Estimates, from a fitted model

Columns: ML-estimated fundamental band gap [eV]; ML-estimated high-frequency dielectric constant; ML-estimated temperature of fusion [K]; ML-estimated heat of formation [eV/atom]
Sr$_{3}$Fe$_{2}$O$_{5}$I$_{2}$ (space group I4/mmm), 1.8, 4.82, 1567, -2.33
Sr$_{4}$Te$_{7}$, 1.2, 8.0, 1362, -1.39
Cd$_{0.94}$Zn$_{0.06}$TeO$_{3}$, 3.7, 4.16, 1104, -1.28
SiSbSe$_{3}$, 1.2, 11.3, 887, -0.39
Cd0.6Hg0.4Te, 0.56, 9.3, 1104, -0.36
Fe$_{0.06}$Al$_{0.94}$VTe$_{2}$O$_{8}$, 2.5, 4.52, 1076, -1.96
Rb$_{3}$NaSn$_{3}$O$_{8}$, 3.7, 3.20, 1441, -1.92
PtC2(SN)2, 2.3, 4.87, 604, 0.24